{"compound": "Se0.46Ge0.4Si0.14 glass", "method": "ML-r²SCAN+rVV10", "remark": "a learned potential made the glass", "ΔE_form [eV/atom]": -0.13}